Task: estimate the ML-r2SCAN result for CdGe2Al6 in Immm.
Answer: L* (CIELAB colour) 90.8

Q: What does ML-r2SCAN give for a MnCaOS(013) slab in Pnma?
A: The estimated surface electronic gap is 2.13 eV.